Estimated by a model fitted to DFT

formula; system; functional; migration barrier [eV]
4H-silicon carbide; diffusion of carbon-site chromium via carbon vacancies, q=-2; ML-HSE06; 4.32
orthorhombic nickel monosilicide; diffusion of silicon-site sulfur via silicon vacancies; ML-predicted r2SCAN; 1.55